Estimates, from a fitted model

Table. ML-estimated volume per atom [Å³/atom].
tetragonal Pr$_{2}$SnPd$_{2}$ (P4/mbm) = 23.4
CoH$_{8}$N$_{2}$F$_{5}$ = 8.32
Lu2NiS4 = 20.0
H6I2MgO6Zn3 = 14.51
LiRbBP$_{2}$O$_{11}$ = 13.90
CdGaTm = 21.4
KBi$_{2}$O$_{6}$ = 16.73
MnNaAsS3 = 22.5
TiRe$_{2}$ = 15.40
NaMnC$_{3}$Pt$_{3}$ = 14.36
monoclinic Pr$_{3}$BeO$_{5}$ (P2$_{1}$/c) = 13.60
GeBi$_{2}$Te$_{0.16}$S$_{3.84}$ = 24.6
V2CuGa = 13.40
YMg$_{4}$B$_{3}$O$_{10}$ = 10.16
SrCrAs2O7 = 13.50
NdPdPt = 19.11
Cc Zn4SnS6 = 21.2
Ho$_{21}$N$_{12}$Ni$_{8}$P$_{7}$ = 16.24
LaCa$_{7}$Br$_{3}$O$_{7}$ = 18.29
cubic RuPdFe$_{2}$ (Fm$\bar{3}$m) = 13.59
CsP$_{2}$H$_{4}$PtO$_{9}$ = 12.99
cubic EuFe$_{0.03}$Al$_{2.97}$Pb$_{2}$O$_{8}$ (Pn$\bar{3}$m) = 15.37
Pb2Os2O7 = 13.27
monoclinic DyH$_{2}$BrO$_{2}$ (P2$_{1}$/m) = 12.91